Na4TeO4 (P-1) / ML-r2SCAN+U / shear modulus G: 23.0 GPa
P63/mmc GaS(0001) on Cmcm Ta3N5(110) / ML-r2SCAN+rVV10 (remark: this method failed a lab check) / ideal work of separation: 0.38 J/m^2